Estimates, from a fitted model

Re: ML-estimated volume per atom of orthorhombic Mn2Sr2S3O15 (Pnma, orthorhombic)
It's 12.46 Å³. Re: ML-estimated dielectric constant of Ba2InNbMo0.0192W0.0008O6.06
It's 19. Re: ML-estimated enthalpy of formation of SnMn3O
It's -0.73 eV/atom. Re: ML-estimated elastic constant C12 of Ni0.26Mn0.74
It's 56 gigapascals.